# Learned estimates of DFT results for known or invented materials

Rb2YBiS4 (space group P2/m); ML-r2SCAN+rVV10; effective mass (holes): 0.90 m0
AcTi3Tl7O14 (space group P4/m); ML-DFT (r2SCAN); effective mass (holes): 1.31 m0
SrAgScSe3 (space group Cmcm); ML-DFT (r2SCAN); effective mass (holes): 0.63 m0
BeCaLaNbO6 (space group P222); ML-DFT (r2SCAN); effective mass (holes): 3.6 m0
Rb2U(BO4)2 (space group P-3); ML-r2SCAN+U; effective mass (holes): 10.7 m0
LiLaSe2 (space group P-62m); ML-DFT (r2SCAN); effective mass (holes): 1.02 m0
Rb3TaH8 (space group C2/c); ML-DFT (r2SCAN); effective mass (holes): 8.3 m0
Ba2CeHgSe5 (space group Cmc2_1); ML-r2SCAN+rVV10; effective mass (holes): 1.37 m0
Zn3(BS3)(PS4) (space group Cm); ML-r2SCAN+U; effective mass (holes): 1.18 m0
Li2IrH5 (space group Pmn2_1); ML-DFT (r2SCAN); effective mass (holes): 2.56 m0
SrBi(BF4)F6 (space group P2_1/c); ML-DFT (r2SCAN); effective mass (holes): 26.5 m0
SrDyAlO4 (space group I4mm); ML-DFT (r2SCAN); effective mass (holes): 1.53 m0
RbSm2AgS4 (space group Cmcm); ML-DFT (r2SCAN); effective mass (holes): 0.94 m0
PbC4O4 (space group I4_1/amd); ML-DFT (r2SCAN); effective mass (holes): 1.51 m0
PbGeBr6 (space group C2/c); ML-r2SCAN+rVV10; effective mass (holes): 2.99 m0
HoCoO3 (space group Pnma); ML-r2SCAN+U; effective mass (holes): 6.2 m0
Na2BaSnS4 (space group P1); ML-DFT (r2SCAN); effective mass (holes): 1.67 m0
SrSn4Te5 (space group I4); ML-r2SCAN+rVV10; effective mass (holes): 0.148 m0
CrZr15O32 (space group P1); ML-DFT (r2SCAN); effective mass (holes): 14.3 m0
K3LiCuSbO5 (space group C2); ML-r2SCAN, averaged at 300 K, over all directions; direction-averaged hole mass: 7.0 m0
NaK2VCl6 (space group C2/m); ML-r2SCAN+U+rVV10; effective mass (holes): 11.6 m0
K2BeSi3Te6S4 (space group P-1); ML-DFT (r2SCAN); effective mass (holes): 1.46 m0
AgPb2Cl5 (space group C2/c); ML-r2SCAN+rVV10; effective mass (holes): 1.74 m0
Sr12V3Si2N16 (space group I4/mmm); ML-HSE06 with spin-orbit coupling where it matters, averaged at 300 K, over all directions; average effective mass of holes with the HSE06 hybrid functional: 2.20 m0